Estimates, from a fitted model

Columns: ML-estimated thermal conductivity k [W/(cm K)]; ML-estimated hardness [GPa]; ML-estimated volume per atom [Å³/atom]
BaKBi is 0.0107 1.1 43.6
KMnS2 is 0.0226 1.4 24.1
MgGeP2 is 0.215 8 21.9
FeZr3Se10 is 0.0135 2.6 24.0
Ta3V4Ag3O19 is 0.0152 5.2 12.82
GdZnSb is 0.0399 2.7 23.9
Nd3La5O12 is 0.0215 6.0 16.29
Ga3O is 0.163 2.8 16.64